Learned estimates of DFT results (not calculations):

When non-crystalline As<sub>59</sub>Sb<sub>19</sub>P<sub>3</sub>Te<sub>19</sub> is calculated with ML-r²SCAN (remark: a learned potential made the glass), the static dielectric constant is 29.5.
When non-crystalline Si<sub>64</sub>C<sub>17</sub>N<sub>8</sub>O<sub>11</sub> (density 2.235 g/cm³) is calculated with ML-r²SCAN (remark: a learned potential made the glass), the static dielectric constant is 13.1.
We ran ML-r²SCAN on amorphous Si48Al21Y20Zr11 oxynitride with 18% N (remark: a learned potential made the glass) and found that its static dielectric constant is 10.2.
We ran ML-r²SCAN on amorphous P44Ga33Ti23 oxide (remark: a learned potential made the glass) and found that its static dielectric constant is 8.5.
When amorphous Zr92Lu8 oxynitride with 7% N is calculated with ML-r²SCAN (remark: a learned potential made the glass), the static dielectric constant is 24.2.
We ran ML-r²SCAN on non-crystalline 20.5P<sub>2</sub>O<sub>5</sub>·39.8ZnO·39.8SnO<sub>2</sub> (remark: a learned potential made the glass) and found that its static dielectric constant is 10.1.
We ran ML-r²SCAN on non-crystalline 21.2Ga<sub>2</sub>O<sub>3</sub>·30.3SiO<sub>2</sub>·25.5WO<sub>3</sub>·23ZnO (remark: a learned potential made the glass) and found that its static dielectric constant is 8.2.
When non-crystalline 22.7Bi<sub>2</sub>O<sub>3</sub>·44.2MgO·33.1SiO<sub>2</sub> is calculated with ML-r²SCAN (remark: a learned potential made the glass), the static dielectric constant is 13.9.
When amorphous Al53Ta47 oxynitride with 12% N is calculated with ML-r²SCAN (remark: a learned potential made the glass), the static dielectric constant is 13.8.
We ran ML-r²SCAN on non-crystalline (In<sub>2</sub>O<sub>3</sub>)<sub>0.77</sub>(La<sub>2</sub>O<sub>3</sub>)<sub>0.14</sub>(Al<sub>2</sub>O<sub>3</sub>)<sub>0.09</sub> (remark: a learned potential made the glass) and found that its static dielectric constant is 16.9.
When non-crystalline 58.5In<sub>2</sub>O<sub>3</sub>·37.4SiO<sub>2</sub>·4.1La<sub>2</sub>O<sub>3</sub> is calculated with ML-r²SCAN (remark: a learned potential made the glass), the static dielectric constant is 13.8.
When non-crystalline 33.3Al<sub>2</sub>O<sub>3</sub>·41.3SiO<sub>2</sub>·25.3TeO<sub>2</sub> is calculated with ML-r²SCAN (remark: a learned potential made the glass), the static dielectric constant is 7.6.